Predictions of a model fitted to DFT for real and hypothetical materials (not simulated directly).

We ran ML-DFT-r2SCAN on Nd6Y3Zr8BC12N4 in P4/mmm and found that its G-modulus is 118 GPa. We ran ML-DFT-PBEsol on Hf4TiInSN5 in I-4m2 and found that its G-modulus is 75 GPa. We ran ML-DFT-r2SCAN on In7SnWO8 in Pm and found that its G-modulus is 21.2 GPa. When AgRuF6 in R-3 is calculated with ML-r2SCAN+D4, the G-modulus is 7.7 GPa.